Estimates from a network trained on simulations for materials that may not exist:

ML-r2SCAN gives the (101) W₃Bi₂O₁₂ surface (No. 14) a predicted Eg,surf of 2.9 eV.

ML-r2SCAN+rVV10 predicts that the (001) surface of ScBiTe3 (Pnma) has a predicted Eg,surf of 1.0 eV.

ML-r2SCAN predicts that the (0001) surface of Pb2NiF6 (P-3) has a predicted Eg,surf of 4.4 eV.

ML-r2SCAN+rVV10 gives the (101) CsSb₂ surface (No. 12) a predicted Eg,surf of 0.6 eV.